Estimated by a model fitted to DFT

crystal, method, remark, work of separation [J/m²]
Na(110)/graphite-type C(0001) interface, ML-r²SCAN+rVV10, this method failed its lab check, 0.42
Fm-3m YP(100) on Im-3m V(110), ML-r²SCAN+rVV10, -, 2.64
Cr5B3(101) deposited on BiFeO3(11-20), ML-r²SCAN+rVV10, this method failed a lab check: work of separation, 3.49
Cu3Au(111) on TiSi-ended Ti5Si3(10−11) (Mn5Si3 structure), ML-r²SCAN+rVV10, "this method has passed no lab check, and failed one on pairs that react", 3.15
LaGa2(10-12) deposited on Li3TaO4(001), ML-r²SCAN+rVV10, this method failed a lab check: work of separation, 1.11
Ge(111) deposited on triclinic HfZrO4(101) [baddeleyite (-101)], ML-r²SCAN+rVV10, -, 1.32
Te(10-10) deposited on ZnTe(100), ML-r²SCAN+rVV10, -, 0.35
BeSe(110) deposited on LaYO3(001), ML-r²SCAN+rVV10, -, 1.59
VIr3(110) deposited on NbPd3(001), ML-r²SCAN+rVV10, -, 5.8
Pm-3m BaSnO3(110) on Cmc21 BaMgF4(010), ML-r²SCAN+rVV10, -, 1
Pt(111) deposited on FeAl6(001), ML-r²SCAN+rVV10, -, 5
AuZn(110) deposited on Tc(10-11), ML-r²SCAN+rVV10, -, 3.75
P63/mmc Co(0001) on Pmmn CuTe(001), ML-r²SCAN+rVV10, -, 1.12
Fd-3m Fe3O4(100) on P-4m2 AlInAs2(001) [zincblende (100)], ML-r²SCAN+rVV10, this method failed a lab check: work of separation, 1.06
P-6m2 WN(10-10) on Pm-3m RuAl(110), ML-r²SCAN+rVV10, -, 3.06
Mo2C(010) deposited on CuSe2(001), ML-r²SCAN+rVV10, -, 2.89
P6/mmm SrPd5(11-21) on I-42d CdGeAs2(110), ML-r²SCAN+rVV10, this method failed a lab check: work of separation, 2.22
Na(100) deposited on Cu3Al(001), ML-r²SCAN+rVV10, -, 1.34
SrAg5(11-21) deposited on MgTa2O6(101), ML-r²SCAN+rVV10, this method failed a lab check: work of separation, 0.85
Fd-3m LiGa(110) on R-3m CuGaO2(01-12), ML-r²SCAN+rVV10, this method failed a lab check: work of separation, 1.31
ZrTe2(0001) deposited on MgAu(111), ML-r²SCAN+rVV10, -, 0.87
TiAlN2(001) [rock salt (100)] deposited on SiSe2(010), ML-r²SCAN+rVV10, this method failed a lab check: work of separation, 0.73
AlB2-type YSi2(10-11) deposited on Cd(0001), ML-r²SCAN+rVV10, -, 1.05
Cu2O(110) deposited on Sr3BiN(110), ML-r²SCAN+rVV10, -, 2.19